Estimates for ideal, clean interfaces

Within ML-estimated r2SCAN+rVV10, orthorhombic Ru5Si3 (100)/orthorhombic SrCaGe (001) (remark: this method failed a lab check: work of separation) is found to have a work of separation of 2.4 J/m².

Within ML-estimated r2SCAN+rVV10, hexagonal CuS (0001)/face-centered cubic Au (110) is found to have a work of separation of 1.6 J/m².

Mn5Si3-type Ti5Si3 (0001)/rhombohedral NaTmS2 (0001) was studied in ML-estimated r2SCAN+rVV10 (remark: this method failed a lab check: work of separation), where its work of separation equals 1.5 J/m².

cubic TbHg (110)/orthorhombic BaCO3 (100) was studied in ML-estimated r2SCAN+rVV10 (remark: this method failed a lab check: work of separation), where its work of separation equals 1 J/m².

P4/mmm Sr2Nb5O9(001) on Pm-3m ScPd3(100) was studied in ML-estimated r2SCAN+rVV10, where its work of separation equals 2.2 J/m².

P-4m2 InGaAs2(100) [zincblende (110)] on P-3m1 Mg3Sb2(0001) was studied in ML-estimated r2SCAN+rVV10, where its work of separation equals 0.9 J/m².

cubic LaCd (110)/tetragonal AlGaAs2 (100) [zincblende (110)] was studied in ML-estimated r2SCAN+rVV10 (remark: this method failed a lab check: work of separation), where its work of separation equals 1.9 J/m².

Pm-3m LaZn(110) on P42/nmc ZrO2(100) was studied in ML-estimated r2SCAN+rVV10 (remark: this method failed a lab check: work of separation), where its work of separation equals 2.5 J/m².

Within ML-estimated r2SCAN+rVV10, full-Heusler Co2FeAl (100)/orthorhombic PtGe2 (101) is found to have a work of separation of 3.5 J/m².

C11b TaNi2 (001)/cubic Fe (110) was studied in ML-estimated r2SCAN+rVV10, where its work of separation equals 4.3 J/m².

cubic YMg (100)/hexagonal Cd (10-11) was studied in ML-estimated r2SCAN+rVV10, where its work of separation equals 2.2 J/m².

CdI2-type PdTe2 (0001)/orthorhombic CrB (010) was studied in ML-estimated r2SCAN+rVV10, where its work of separation equals 2.5 J/m².